Output of a DFT surrogate for real and hypothetical materials (not first-principles results):

Compound & Symmetry & Theory & Atomisation energy per atom [eV atom⁻¹] \\
\hline
HfNbMoAl & F-43m & ML-DFT (r2SCAN) & 5.72 \\